A fitted model's guesses for possibly hypothetical materials.

With ML-DFT-r2SCAN, we obtain for Be2SrP2 (space group P-3m1) a static dielectric constant of 14. Calculations on AgSr4F10 (space group R-3m) with ML-r²SCAN and HSE06 yield a static dielectric constant of 8. Calculations on NbTiCrO6 (space group Fdd2) with ML-r²SCAN+U and HSE06 yield a static dielectric constant of 44. With ML-r²SCAN and HSE06, we obtain for AuTaO4 (space group Imma) a static dielectric constant of 19. With ML-DFT-r2SCAN, we obtain for SrPd(SeO3)2 (space group C2/c) a static dielectric constant of 7. With ML-PBEsol+U, we obtain for MoLaO4 (space group C2/c) a static dielectric constant of 25. Calculations on KGeH3 (space group Cmc21) with ML-DFT-r2SCAN yield a static dielectric constant of 7. With ML-DFT-r2SCAN, we obtain for Cd3Ta2La2N4O4 (space group P2_1/c) a static dielectric constant of 34. Calculations on SrBa4Si2N6 (space group Fddd) with ML-DFT-r2SCAN yield a static dielectric constant of 25. With ML-r²SCAN+U, with HSE06's ε∞, we obtain for VSc2FeO6 (space group P1) a static dielectric constant of 21. With ML-r²SCANh, we obtain for Cu4La12Te7As8Se (space group Fdd2) a static dielectric constant of 21. With ML-DFT-r2SCAN, we obtain for BaS7P12 (space group R-3) a static dielectric constant of 9. With ML-r²SCAN and r²SCAN+rVV10, we obtain for PtSe2 (space group P-3m1) a static dielectric constant of 21. With ML-r²SCAN+U and HSE06, we obtain for ordered Zn0.1Mg0.9O (space group P-1) a static dielectric constant of 11. With ML-DFT-r2SCAN, we obtain for calcium sulphate (CaSO4) (space group Cm) a static dielectric constant of 6.3. Calculations on Mg2ThS6 (space group P42/nmc) with ML-r²SCAN and r²SCAN+rVV10 yield a static dielectric constant of 12.